Properties predicted by machine learning for materials that may not exist (not simulated directly).

orthorhombic Re3Br8N3F4 in Cmcm, orthorhombic by ML-r²SCAN+rVV10 -> max. phonon frequency 1273 cm-1
SrTiGeO5 in C2/c, at 300 K by ML-r2SCAN meta-GGA -> heat-capacity-weighted mean anharmonic linewidth relative to frequency (%) 3.62
CsK2VTe4 in I-42m by ML-r²SCAN+rVV10 shifted to the HSE06 gap -> refractive index at a wavelength of 589 nm 2.84
tetragonal ordered Mg0.25Hg0.25Zn0.5S in I-42m, tetragonal by ML-r2SCAN meta-GGA -> maximum longitudinal piezoelectric coefficient e_33* 0.34 C m⁻²
hexagonal TiPtAl in P-62c, hexagonal by ML-r2SCAN meta-GGA -> spectral position of the reflectivity minimum 466 nm
monoclinic InGaTe3 in Cm, monoclinic by ML-r²SCAN and r²SCAN+rVV10 -> highest polar LO phonon frequency 232 cm-1
monoclinic Sc8As4Se3 in C2/m, monoclinic by ML-r2SCAN meta-GGA -> root-mean-square Fermi velocity 3.63 ×10⁵ m/s
monoclinic Sc2OS2 in P21/c, monoclinic, at 300 kelvin by ML-r2SCAN meta-GGA -> median phonon lifetime (heat-carrying modes) 6.6 ps
Mn5Fe6Ge2B4 in I4/mcm by ML-r2SCAN meta-GGA -> electrical resistivity times electron MFP 19.8 ×10⁻¹⁶ Ω m²
La2ScZrP4 in P2/m by ML-r2SCAN meta-GGA -> elastic stiffness constant C33 159 GPa
tetragonal BaPtGa3 in I4mm, tetragonal by ML-r2SCAN meta-GGA -> ρλ product along the best axis 12.5 ×10⁻¹⁶ Ω m²
hexagonal MoS2(0001)/trigonal BaSb2O6(11-20) by ML-r²SCAN+rVV10 with HSE06 band edges -> ΔE_c (MoS2 relative to BaSb2O6) -0.71 eV